formula	symmetry	case	functional	remark	result
CaCdS2	R-3m	P on S's site	an ML model of the study of a defect (r2SCAN+rVV10, against HSE06's band edges)	further charges may be stable	defect's formation energy in mid-gap, under the growth that favours it 1.22 eV
amorphous SiO2/HfO2 with an oxide layer of 75% Pa and 25% Al	-	-	ML-DFT (r2SCAN)	a learned potential made the glass; this method failed a lab check; the HfO2 is largely crystalline	threshold shift -0.107 V
MgS0.8125Se0.1875/Al0.4375Ga0.5625As0.8125P0.1875 on GaAs(001)	-	-	ML-HSE06 with spin–orbit coupling	this method failed a lab check	hole barrier from the first layer into the second -2.09 eV
CdSb2	P43212	-	ML-r2SCAN+rVV10	-	energy of formation -0.05 eV per atom
In0.375Al0.625P/AlAs0.3125P0.6875 on GaP(001)	-	-	ML-HSE06 with spin–orbit coupling	this method failed a lab check	hole barrier from the first layer into the second 0.11 eV
Cr3N2	Pnma	neutral N vacancy, N-rich	ML-DFT (r2SCAN)	-	defect formation energy 1.85 eV
ScNbCdPbF13	P-1	(100) facet, from the bulk band edges	ML-hybrid DFT (HSE06)	-	ionization potential 9.42 eV
PbHfO3/Ba0.5Pb0.5Hf0.75Ti0.25O3 interface, strained to LaYO3 (001)	-	-	an ML model of a dielectric-dependent hybrid with spin–orbit coupling	this method failed a lab check	electron barrier from the first layer into the second 0.10 eV
Al2GeAt2	P-3m1	-	ML-r2SCAN+rVV10	-	hole mass 0.55 m_e
Be8H11ClP4S	P-1	-	ML-r2SCAN+rVV10	-	mean electron mass 1.23 electron masses
MgAl2SiAs4	I-42m	-	ML-DFT (r2SCAN)	-	electronic permittivity 8.5
La3Bi5Te3Mo4O26	P222	-	ML-DFT (r2SCAN)	-	electronic permittivity by r2SCAN 4.91
MgRh2Si	Cmcm	-	ML-DFT (r2SCAN)	-	energy of formation -0.75 eV per atom
Cs6H2Br3Cl	C2/m	(101) facet	ML-r2SCAN+rVV10	-	surface energy 0.22 J/m²
Hg0.125Cd0.6875Mg0.1875Te/Cd0.875Mg0.125Se0.1875Te0.8125 interface, strained to CdTe (110)	-	-	ML-HSE06 with spin–orbit coupling	this method failed a lab check	electron barrier from the first layer into the second -0.12 eV
a-Al2O3–PbTa interface, interfacial oxygen 2 nm⁻²	-	-	ML-DFT (r2SCAN)	a learned potential made the glass	unrelaxed work of separation 0.99 J/m²